Predictions of a model fitted to DFT for real and hypothetical materials (not first-principles results).

We ran ML-HSE06 on MnCaTlBr5 (110) [C2/c, no. 15] (from the bulk band edges) and found that its E_vac − E_VBM is 7.51 eV.